Rough figures, taken from calculations and perturbed at random

Within approximate HSE06, the Si_Al-Ti_Al complex in α-Al2O3 (remark: some electrons of Si_Al(-3) may be the host's own) is found to have a fixed-charge binding energy for Si_Al(-3) + Ti_Al(-1) → Si_Al–Ti_Al(-4) of -0.35 eV. Within approximate r2SCAN, mobile interstitial Si carrying total charge 0 in GaSb (zinc-blende) is found to have a migration barrier (in all three dimensions) of 0.2 eV.